Machine-learning estimates.

With ML-r2SCAN meta-GGA, we obtain for Mn2Pr2O3Te2 [#139] (at 300 kelvin) a four-phonon percentage of the total scattering rate of heat-carrying phonons of 17.3.
With ML-r2SCAN+SOC, we obtain for Sc3Rb3TeBr9Cl [#111] a valence-band spin-splitting coefficient α of 0.0771 eV Å.